Estimated by a model fitted to DFT

ML-predicted r²SCAN+rVV10 predicts that Ag(001) on YB2(10−11) (aluminium diboride structure) (remark: this method has passed no lab check, and failed one on pairs that react) has a work of separation of 2.03 J/m2.